Estimates, from a fitted model

# ML-estimated electron affinity χ [eV]; ML-estimated average volume per atom [Å³]; ML-estimated formation enthalpy [eV/atom]; ML-estimated Debye temperature [kelvin]; ML-estimated bulk modulus [GPa]
Ga13In3Sb16: 4.21 29.5 -0.19 252 55
Ti1.007S1.98O0.02: 5.76 19.19 -1.45 328 44.9
CsK3MnSb2: 1.25 39.3 -0.52 143 15.2
STe: 4.36 27.7 0.00 166 17.0
CdH5CN2Cl3: 3.04 14.29 -0.56 213 14.2
SnO0.1S1.9: 4.89 22.6 -0.56 233 30.8
AgGeTe2: 4.48 28.9 -0.11 166 42.2
P21/c SiAs2H18C6Cl4: 2.12 12.55 -0.28 213 8.2
CsN5Rb2W3: 1.76 19.86 -0.51 219 59
Tl2S3: 3.64 25.8 -0.24 142 23.9
As2Eu2Zn: 2.86 25.8 -1.16 248 52
MnRb4Sb4Se14Sn2: 3.63 30.9 -0.65 155 20.5
Sr4CdSi6S6Br4N6: 2.11 20.7 -1.49 299 48.5
F18FeSb3: 5.49 14.13 -2.37 240 19.8
Br6K3Ru: 4.23 32.3 -1.40 136 14.6
ZnNaS3Sb: 3.29 23.5 -0.78 224 27.6
Pb0.7Sr0.3O: 2.10 19.28 -1.72 192 34.4
indium trichloride (InCl3) (Pnma, orthorhombic): 4.34 26.4 -1.40 167 14.2
Hg3I7K: 3.90 40.9 -0.56 90.2 13.0
CsAg: 1.68 44.9 0.00 94.6 8.7
Be3P2: 3.28 12.79 -0.49 751 98
EuI3: 4.72 39.8 -1.50 116 17.0
MgMoSe3: 4.42 20.9 -0.92 261 58
RbK2N: 1.50 32.8 0.16 156 16.0